Surrogate-model predictions

According to surrogate r2SCAN+rVV10, zirconium(0001) with a Ti2AlN(0001) overlayer has a W_sep of 4.26 J/m2.
According to surrogate r2SCAN+rVV10, tungsten disilicide (101) with a Pd3S(111) overlayer has a W_sep of 3.66 J/m2.
According to surrogate r2SCAN+rVV10, barium orthotitanate (10-1) with a copper germanium sulfide (010) overlayer has a W_sep of 1.24 J/m2.
According to surrogate r2SCAN+rVV10, La2TiO5(001) with a cadmium fluoride (110) overlayer has a W_sep of 1.98 J/m2.